compound, space group, system, method, remark, result
VN(100)–antimonene monolayer interface, -, -, ML-r2SCAN+rVV10 with HSE06 band edges, this method failed a lab check, n-type SBH 0.4 eV
cubic K2Pt(111)/fluorite CaF2(110) interface, -, -, ML-r2SCAN+rVV10 with HSE06 band edges, -, valence band step from the substrate to the film 5.2 eV
fcc Pt(110) on monoclinic B4C(010), -, -, ML-r2SCAN+rVV10 with HSE06 band edges, this method failed a lab check, n-type SBH 2.5 eV
TaTe(105) slab, "I41md, #109", -, ML-r2SCAN+rVV10, -, surface energy γ 0.6 J m-2
C13H11N3O7, "P21, #4", -, ML-DFT-HSE06, -, predicted band-gap energy 3.0 eV
ThNiIrSi2(112) slab, "P4/nmm, #129", -, ML-DFT-r2SCAN, -, energy of adsorption of CH3 (r²SCAN meta-GGA) 0.1 eV
WCu3As4(11-22) slab, "P-6m2, #187", -, an ML model of the study of adsorption in HSE06 (starting from r2SCAN+rVV10's structures), -, hybrid-DFT (HSE06) adsorption energy for *H -0.4 eV
Sc9Co4Ga2Al, "P4/mmm, #123", "neutral Sc vacancy defect (v_Sc), Sc-rich limit", ML-DFT-r2SCAN, -, formation energy 1.2 eV